These calculated values have been blurred a little, so none is exact.

According to approximate r2SCAN, the energy required to form a vacancy for Ag migration by the vacancy mechanism in Ta (Im-3m, bcc, on Ta's site, paired with a vacancy of Ta) equals 3.44 eV.
If you need the migration barrier in all three dimensions for Mnᵢ diffusion in zinc blende GaAs (+1 charge state, unpaired electrons: 4), approximate HSE06 gives 0.03 eV.
Here the grain boundary segregation energy per defect for a Σ19(116) boundary in molybdenum with S and O segregated to interstitial positions 1 and 2, respectively, and another O replacing the host atom at the small-volume site is given by approximate r2SCAN as about -2.3 eV.
We report the approximate r2SCAN migration barrier in all three dimensions for diffusion of In-site B via In vacancies in bixbyite In₂O₃ (-3 charge state) as about 2.4 eV.
